Machine-learning estimates, not calculations

Formula; Case; Method; Remark; Transition level above valence band (0/-1) [eV]
cubic diamond (C); complex of Ge on the C site and an extra, interstitial Cr atom; ML-predicted HSE06; shallow levels aren't counted; 4.59